Values estimated by a neural network for known or invented materials (not calculations).

| Crystal | Space group | Method | Largest atomic magnetic moment [μ_B] |
|---|---|---|---|
| columbite-type zinc metavanadate | - | ML-r2SCAN+U+rVV10 | 0.80 |
| Bi8GaO32V7 | C2/m | ML-r2SCANh | 0.41 |